crystal & space group & theory & remark & predicted bandgap [eV] \\
\hline
CsK2Sb2Br9 & P-3m1, no. 164 & ML-HSE06 & - & 2.29 \\
TiB3O6 & C2/c & ML-HSE06 & - & 3.21 \\
AgReNb6 & C2/m, no. 12 & ML-HSE06 & - & 0.00 \\
KHgScTe3 & Cmcm, no. 63 & ML-HSE06 & - & 1.37 \\
Sr5Mn3Fe2Ge5 & P2/c, no. 13 & ML-HSE06 & - & 0.00 \\
TmAgW2O8 & Pnna & ML-GW (G0W0@r2SCAN) & 4f levels left out & 4.10 \\
Na4Nd2ScInSi8O24 & C2, no. 5 & ML-HSE06 & 4f levels left out & 6.29 \\
SnTiF6 & P-1, no. 2 & ML-HSE06 & - & 4.12 \\
LiRaSr2CuSc2O5Te2 & I-4m2 & ML-HSE06 & - & 2.85 \\
SbSc2InS4 & R-3m & ML-HSE06 & - & 0.00 \\
K2NaAlBi2 & Ibam, no. 72 & ML-HSE06 & - & 1.09 \\
LuSbO4 & C2/c, no. 15 & ML-GW (G0W0@r2SCAN) & - & 4.81 \\
Zn(SH)2 & Fdd2, no. 43 & ML-HSE06 & - & 4.42 \\
Na3BiSe3 & P213 & ML-HSE06 & - & 2.51 \\
CaB2O6 & P-31m, no. 162 & ML-GW (G0W0@r2SCAN) & - & 6.78 \\
VO2(IO3) & Cc, no. 9 & ML-HSE06 & - & 3.28 \\